Properties predicted by machine learning

Calculations on ScRh₃(110) deposited on RbMnF₃(111) with ML-r2SCAN+rVV10 with HSE06 band edges (remark: this method failed a lab check) yield a Schottky barrier to the conduction band of 2.73 eV.
With ML-DFT-r2SCAN, we obtain for Cs4Y8Sn7S19 (Pmm2) a formation energy of -1.63 eV/atom.
With ML-DFT-r2SCAN, we obtain for Ir₂ScGa (I4/mmm, #139) a G of 92 GPa.
Calculations on Sr2NiO3 (Cmc21) with ML-DFT-r2SCAN yield an ε_inf of 4.24.
With ML-DFT-r2SCAN, we obtain for K₂BeSnTe₉As₈ (P1̄, #2) a hole effective mass of 1.59 m₀.
With ML-DFT-r2SCAN, we obtain for NaV₃O₈ (P2₁/m, #11) (at 300 kelvin) a lattice contribution to thermal conductivity in the isotopically pure limit of 2.58 W m-1 K-1.
Calculations on interstitial H in Mg3CdIn8O16 (P2) with an ML model of the study of a defect (r2SCAN, against HSE06's band edges) (remark: further charges may be stable) yield a defect formation energy (DFE) with EF at the center of the band gap, under defect-favoring growth conditions of -0.23 eV.
Calculations on the In₀.₉₃₇₅Ga₀.₀₆₂₅As₀.₂₅P₀.₇₅/AlAs heterojunction (substrate: GaAs(001)) with ML-HSE06 + SOC (remark: this method failed a lab check) yield a conduction band offset ΔEc (positive if lower in the first layer) of 0.42 eV.
With ML-r2SCAN+rVV10, we obtain for the (101̄0) surface of HgCd₃Te₄ (P6̄, #174) an IP of 5.41 eV.
Calculations on BaCaMgSbAs (Cmc21) with ML-DFT-HSE06 yield an ε_inf of 8.4.
With ML-r2SCAN with HSE06's shift, we obtain for non-crystalline Hf₁₇.₄Si₁₀.₈Sr₄.₅Zr₂.₁O₆₅.₂ (remark: a learned potential made the glass; this method failed a lab check) an estimated Tauc band gap of 5.74 eV.
With ML-r2SCAN+rVV10, we obtain for a film of NaI(100) on rhombohedral InGaO₃(101̄1), lattice match 2 (remark: this method failed a lab check) an ideal work of separation (W_sep) of 0.64 J/m^2.